Furthermore, F2 exhibits an ML-estimated elastic constant C33 of 6.4 GPa.